compound	space group	functional	elastic constant C12 [GPa]
Mg2IrAl	Cmcm	ML-DFT (r2SCAN)	73